Estimates, from a fitted model

Each compound, then its ML-estimated melting point [K]
technetium(IV) fluoride (TcF$_{4}$) is 685
P-1 WBr4O is 508
YbSi is 1672
SrMoGeO$_{5}$ is 1550
OPt$_{3}$ is 1408
PbNCl$_{5}$ is 407
NH4HBr2 is 443
LaLi$_{2}$F$_{5}$ is 1116
Y$_{4}$Al$_{6}$Si$_{7}$ is 1431
Na9Cd3Sn3PS16 is 1006
MoCl$_{6}$ is 394
CsH4CN3 is 594
Co13H16Ru is 932
LuPtC$_{2}$ is 1947
TiAg2Te3 is 994
Sr$_{2}$O$_{3}$ is 1742
Sc$_{2}$Sn$_{2}$O$_{7}$ (Fd$\bar{3}$m, #227) is 2127
Ba0.8Sr0.2F2 is 1520
HfSi$_{3}$ is 1716
LiCdCoRh is 1127
Mg$_{2}$Sb is 1176
SeIr$_{2}$ (P6$_{3}$/mmc, #194) is 1712
GdRhO$_{3}$ is 2019
BaTl$_{2}$GeS$_{6}$ is 982
PrZn$_{3}$ is 1190
Ca$_{5}$P$_{3}$IO$_{12}$ (P6$_{3}$/m, #176) is 1812
Pr$_{2}$Si$_{17}$ is 1242
trifluoroarsine (AsF$_{3}$) is 299
Rb3TbCl6 is 1073
Sm$_{3}$MnF$_{11}$ is 1297
selenium(IV) fluoride (SeF$_{4}$) is 250
Rb2Sn(AsSe3)2 is 761